Surrogate-model predictions for real and hypothetical materials (not simulated directly):

According to ML-r2SCAN+rVV10 with HSE06 band edges, a Si_{Al} center in MgAl2Te4 (P4/nbm, no. 125) (at the defect's most favorable μ limit) (remark: further charges may be stable) has an E_form at the VBM (q = +1) of -0.48 eV.